1. monolayer HfSe2 supported on VTe2: ML-r2SCAN+rVV10 unrelaxed work of separation 0.27 J/m²
2. monolayer GaSe supported on Nb2CS2: ML-r2SCAN+rVV10 unrelaxed work of separation 0.28 J/m²
3. monolayer WS2 supported on Ir(111): ML-r2SCAN+rVV10 unrelaxed work of separation 1.19 J/m²
4. monolayer ZrS3 supported on MoSi2(110): ML-r2SCAN+rVV10 unrelaxed work of separation 1.48 J/m²
5. monolayer ZrS2 supported on Ag(100): ML-r2SCAN+rVV10 unrelaxed work of separation 0.88 J/m²
6. monolayer GaSe on Cr(100): ML-r2SCAN+rVV10 unrelaxed work of separation 4.18 J/m²
7. monolayer MoS2 supported on TaN(110): ML-r2SCAN+rVV10 unrelaxed work of separation 1.71 J/m²
8. monolayer HfS2 supported on In(001): ML-r2SCAN+rVV10 unrelaxed work of separation 0.45 J/m²
9. monolayer HfS2 supported on Td-WTe2: ML-r2SCAN+rVV10 unrelaxed work of separation 0.25 J/m²
10. monolayer phosphorene supported on Cu(110): ML-r2SCAN+rVV10 unrelaxed work of separation 1.67 J/m²
11. monolayer WSi2N4 on RhTe2: ML-r2SCAN+rVV10 unrelaxed work of separation 0.29 J/m²
12. monolayer BiOBr supported on VSe2: ML-r2SCAN+rVV10 unrelaxed work of separation 0.24 J/m²
13. monolayer Sb2Te3 supported on Bi(0001): ML-r2SCAN+rVV10 unrelaxed work of separation 0.34 J/m²
14. monolayer MoTe2 supported on Ag(111): ML-r2SCAN+rVV10 unrelaxed work of separation 0.78 J/m²
15. monolayer WSi2N4 supported on Sc(0001): ML-r2SCAN+rVV10 unrelaxed work of separation 0.76 J/m²
16. monolayer ZrS3 supported on Au(100): ML-r2SCAN+rVV10 unrelaxed work of separation 0.63 J/m²
17. monolayer MoSSe (S side down) supported on Ti3C2Cl2: ML-r2SCAN+rVV10 unrelaxed work of separation 0.29 J/m²
18. monolayer WSSe (S side down) on Rh(111): ML-r2SCAN+rVV10 unrelaxed work of separation 1.43 J/m²
19. monolayer Bi2Te3 supported on Sb(0001): ML-r2SCAN+rVV10 unrelaxed work of separation 0.29 J/m²
20. monolayer MoSe2 supported on Zn(10-10): ML-r2SCAN+rVV10 unrelaxed work of separation 0.43 J/m²
21. monolayer ZrNCl supported on Ni(100): ML-r2SCAN+rVV10 unrelaxed work of separation 0.54 J/m²
22. monolayer BiOCl supported on CoSi2(111): ML-r2SCAN+rVV10 unrelaxed work of separation 0.26 J/m²
23. monolayer BiOCl on Cu3Au(111): ML-r2SCAN+rVV10 unrelaxed work of separation 0.39 J/m²
24. monolayer MoSi2N4 supported on Al(111): ML-r2SCAN+rVV10 unrelaxed work of separation 0.32 J/m²
25. monolayer h-BN supported on MoSi2(110): ML-r2SCAN+rVV10 unrelaxed work of separation 0.36 J/m²
26. monolayer WSi2N4 on NbC(100): ML-r2SCAN+rVV10 unrelaxed work of separation 0.43 J/m²
27. monolayer MoSi2N4 supported on 1T-TaS2: ML-r2SCAN+rVV10 unrelaxed work of separation 0.31 J/m²
28. monolayer antimonene supported on Mo(110): ML-r2SCAN+rVV10 unrelaxed work of separation 1.81 J/m²
29. monolayer WSSe (S side down) on Rh(110): ML-r2SCAN+rVV10 unrelaxed work of separation 1.63 J/m²
30. monolayer ZrS3 supported on ZrC(100): ML-r2SCAN+rVV10 unrelaxed work of separation 0.58 J/m²
31. monolayer BiOCl supported on PdBi2: ML-r2SCAN+rVV10 unrelaxed work of separation 0.27 J/m²
32. monolayer h-BN supported on Pd(111): ML-r2SCAN+rVV10 unrelaxed work of separation 0.54 J/m²